# Output of a DFT surrogate for known or invented materials (not simulated directly)

We ran ML-r2SCAN shifted to the HSE06 gap on Eu3CaYO6 (space group R-3c, No. 167) and found that its n(E ⊥ c) at 589 nm is 2.35. We ran ML-r2SCAN+U and PBEsol+U on Li4CoTeO6 (space group C2, No. 5) and found that its electronic polarizability is 13.0 Å³ per formula unit. We ran ML-r2SCAN shifted to the HSE06 gap on Cs3LuSb2O6 (space group P-3m1) and found that its constringence is 21.0. When Ca3MgS4 (space group P-43m, No. 215) is calculated with ML-r²SCAN, the volume is 28.6 Å3/atom. We ran ML-r2SCAN+U+rVV10 on NiHfO3 (space group R3c, No. 161) and found that its maximum magnetic moment on an individual atom is 1.67 Bohr magnetons. When KLaSe2 (space group R-3m) is calculated with ML-r2SCAN+rVV10, the DOS effective mass m*_DOS (holes) is 2.77 m0. When Y5Ga2Ge (space group I4/mcm, No. 140) is calculated with ML-r²SCAN, the ħω_p,min is 1.66 eV. When Sc2TcAu (space group Fm-3m, No. 225) is calculated with ML-r²SCAN, the rms electron group velocity at EF is 5.32 ×10⁵ m/s. We ran ML-r²SCAN on Sc6VBi2 (space group P3m1) and found that its maximum spin moment within an atomic sphere is 2.38 Bohr magnetons. We ran ML-r²SCAN on Fe3SnB (space group Pm-3m, No. 221) and found that its lowest plasmon energy is 17.7 eV. We ran ML-HSE on MgGeSSe (space group R3m, No. 160) and found that its refractive index anisotropy (Δn) is 0.320. When ordered Cs0.5Li0.5YTe2 (space group R-3m, No. 166) is calculated with ML-HSE, the estimated minimum direct band gap is 2.45 eV.